Surrogate-model predictions (not first-principles results)

Task: estimate the ML-r2SCAN meta-GGA result for WMo3(1 1 1) surface [Fm-3m].
Answer: γ_surf 3.4 J m-2

Task: estimate the ML-r2SCAN meta-GGA result for TaBi7H2(0001) surface [P-3].
Answer: γ_surf 0.1 J m-2

Q: What does ML-DFT (PBEsol) give for LaSi2NiOsRh(2 0 1) surface [Cmm2]?
A: The γ_surf is 1.9 J m-2.

Task: estimate the ML-r2SCAN meta-GGA result for CdGeAsP(1 1 0) surface [I212121].
Answer: γ_surf 0.7 J m-2

Q: What does ML-r2SCAN meta-GGA give for LiGaH4(1 1 -1) surface [P21/c]?
A: The γ_surf is 0.2 J m-2.

Task: estimate the ML-r2SCAN meta-GGA result for AlHfNbO6(1 1 0) surface [P42nm].
Answer: γ_surf 1.1 J m-2

Task: estimate the ML-r2SCAN meta-GGA result for Ni15Te4Se2(1 2 1) surface [I4/m].
Answer: γ_surf 0.6 J m-2

Task: estimate the ML-r²SCAN+rVV10 result for the (111) surface of CsTaO3 [Pm-3m].
Answer: γ_surf 0.8 J m-2

Q: What does ML-r2SCAN meta-GGA give for YGe11(1 1 6) surface [I41/amd]?
A: The γ_surf is 0.8 J m-2.

Q: What does ML-r2SCAN meta-GGA give for Ag4BiSc3(SO4)8(3 1 -1) surface [C2/m]?
A: The γ_surf is 0.4 J m-2.

Task: estimate the ML-r2SCAN meta-GGA result for Ti3Co2In(2 2 1) surface [P4/mmm].
Answer: γ_surf 2.0 J m-2

Task: estimate the ML-r²SCAN+rVV10 result for the (100) surface of Ba6SrTm3F8 [Pbam].
Answer: γ_surf 0.5 J m-2

Task: estimate the ML-r2SCAN meta-GGA result for the (01-13) surface of Sc2ZrN2Po [P-3m1].
Answer: γ_surf 0.7 J m-2

Task: estimate the ML-r²SCAN+rVV10 result for the (20-21) surface of Mo5Ni [P-3m1].
Answer: γ_surf 3.3 J m-2

Q: What does ML-r2SCAN meta-GGA give for Mg3Ru3Ga2B(11-21) surface [P-62m]?
A: The γ_surf is 1.6 J m-2.

Q: What does ML-r2SCAN meta-GGA give for Na2HfS3(0 1 0) surface [Fddd]?
A: The γ_surf is 0.5 J m-2.

Q: What does ML-r2SCAN meta-GGA give for Ag2In2TeS3(1 1 0) surface [C2]?
A: The γ_surf is 0.4 J m-2.

Task: estimate the ML-r2SCAN meta-GGA result for fcc Th(3 1 1) surface.
Answer: γ_surf 1.2 J m-2

Q: What does ML-r²SCAN+rVV10 give for CrPSe3S(1 1 2) surface [C2/m]?
A: The γ_surf is 0.4 J m-2.

Task: estimate the ML-r2SCAN meta-GGA result for Sc8W7MoN24(1 0 -1) surface [P1].
Answer: γ_surf 1.4 J m-2

Q: What does ML-r2SCAN meta-GGA give for Sm9Gd9Mg6O4(1 1 0) surface [P4mm]?
A: The γ_surf is 1.0 J m-2.

Q: What does ML-r2SCAN meta-GGA give for Ni2Ga(1 1 2) surface [I4/mmm]?
A: The γ_surf is 1.8 J m-2.

Q: What does ML-r²SCAN+rVV10 give for LiCd2InTe4(1 0 1) surface [I-42m]?
A: The γ_surf is 0.4 J m-2.

Task: estimate the ML-r2SCAN meta-GGA result for the (1 0 0) facet of Mg3(TeO4)2(SeO4) [I41/amd].
Answer: γ_surf 0.5 J m-2

Q: What does ML-r2SCAN meta-GGA give for Na3Sr2Cd2Bi3F20(0 0 1) surface [I41/amd]?
A: The γ_surf is 0.5 J m-2.

Task: estimate the ML-r2SCAN meta-GGA result for VCu(0 0 1) surface [P4/nmm].
Answer: γ_surf 2.0 J m-2

Q: What does ML-r2SCAN meta-GGA give for Zn8Ga7Cu2SiAu14(20-23) surface [P63/mmc]?
A: The γ_surf is 0.9 J m-2.

Q: What does ML-r2SCAN meta-GGA give for CaLaAgSe2S(1 3 1) surface [Cmcm]?
A: The γ_surf is 0.5 J m-2.

Task: estimate the ML-r2SCAN meta-GGA result for PtSi2(0001) surface [P63/mmc].
Answer: γ_surf 0.9 J m-2

Q: What does ML-r2SCAN meta-GGA give for Mn2Mg13(1 -1 0) surface [P-1]?
A: The γ_surf is 0.8 J m-2.

Q: What does ML-r2SCAN meta-GGA give for Ru2GeSi(1 1 1) surface [Fm-3m]?
A: The γ_surf is 1.6 J m-2.

Q: What does ML-r2SCAN meta-GGA give for Sc3Ir7B2(0 1 0) surface [Cmmm]?
A: The γ_surf is 2.4 J m-2.